Approximate values from a learned model for real and hypothetical materials (not calculations):

We ran ML-DFT (r2SCAN) on Y4GaIn3 in I4/mmm and found that its bulk modulus is 63 GPa. When cubic Ca3Ti3AlInN3 in Pm-3m is calculated with ML-DFT (r2SCAN), the bulk modulus is 102 GPa. When tetragonal Ca3La5Ni3 in P4/mmm is calculated with ML-DFT (r2SCAN), the bulk modulus is 27.1 GPa. We ran ML-DFT (r2SCAN) on cubic GaMn7N8 in Fm-3m and found that its bulk modulus is 217 GPa. We ran ML-DFT (r2SCAN) on orthorhombic CaMn2Si6B24 in Fddd and found that its bulk modulus is 178 GPa. When Ni5Ag2RhO10 in P-3 is calculated with ML-r2SCAN+U, the bulk modulus is 152 GPa. When trigonal Mn2TaB3 in P3m1 is calculated with ML-DFT (r2SCAN), the bulk modulus is 233 GPa. We ran ML-DFT (PBEsol) on orthorhombic Fe5Pt7 in Pmmn and found that its bulk modulus is 234 GPa.